1. tetragonal tungsten germanide (WGe) [I4_1/amd]: ML-r2SCAN meta-GGA average linear thermal expansivity at T = 300 K 8.0 ppm/K
2. rhombohedral V4W intermetallic [R-3m]: ML-r²SCAN, quasi-harmonic to first order mean linear thermal expansion coefficient at 300 K from r2SCAN 7.0 ppm/K
3. tetragonal cesium hafnium tin antimonide (CsHfSn2Sb3) [I-42d]: ML-r²SCAN+rVV10 average linear thermal expansivity at T = 300 K 12.9 ppm/K
4. monoclinic strontium palladium phosphide (Sr2PdP3) [P2_1/c]: ML-r2SCAN meta-GGA average linear thermal expansivity at T = 300 K 12.6 ppm/K